Machine-learning estimates, not calculations

ML-estimated r²SCAN+rVV10 run on Y2C3(110) (I-43d) with a TiSi(001) (Pnma) overlayer finished: work of separation = 2.66 J/m²
ML-estimated r²SCAN+rVV10 run on CaO(100) (Fm-3m) with a CdP2(100) (Pna21) overlayer finished: work of separation = 0.56 J/m²
ML-estimated r²SCAN+rVV10 run on Rb2Se(110) (Fm-3m) with a BP(110) (F-43m) overlayer finished: work of separation = 0.64 J/m²
ML-estimated r²SCAN+rVV10 run on I-42d MgSiAs2(101) on I-42m Cu2ZnSiTe4(001) finished: work of separation = 0.69 J/m²
ML-estimated r²SCAN+rVV10 run on YGe(111) (Cmcm) with a TiAl(101) (P4/mmm) overlayer finished: work of separation = 2.4 J/m²
ML-estimated r²SCAN+rVV10 run on RbTmS2(0001) (R-3m) with a Ti2GaC(0001) (P63/mmc) overlayer (remark: this method failed a lab check: work of separation) finished: work of separation = 0.4 J/m²
ML-estimated r²SCAN+rVV10 run on MnPt(001) (P4/mmm) with a NbGa3(001) (I4/mmm) overlayer finished: work of separation = 3.46 J/m²
ML-estimated r²SCAN+rVV10 run on P4/nmm LaOCl(001) on P212121 KAs(001) finished: work of separation = 0.28 J/m²